1. Cs2PaO2Cl4 (C2/m): ML-r²SCAN+rVV10 and HSE06 wavenumber of the highest-lying longitudinal polar phonon 870 cm-1
2. monoclinic K2CdV2O6Cl2 (#8): ML-r2SCAN wavenumber of the highest-lying longitudinal polar phonon 1037 cm-1
3. tetragonal LiAlSiS4 (#112): ML-r²SCAN and r²SCAN+rVV10 wavenumber of the highest-lying longitudinal polar phonon 592 cm-1
4. Zn2Ta2O7 (C2): ML-r2SCAN wavenumber of the highest-lying longitudinal polar phonon 911 cm-1